Machine-learning estimates for known or invented materials (not simulated directly).

We ran ML-r2SCAN+rVV10 with HSE06 band edges on PdSi (011) on top of TiO2 (100) [P42/mnm] (remark: this method failed a lab check) and found that its electron barrier is 0.41 eV.
When ErSb (100) on top of RbCaF3 (100) is calculated with ML-r2SCAN+rVV10 with HSE06 band edges (remark: this method failed a lab check; 4f levels left out), the electron barrier is 1.69 eV.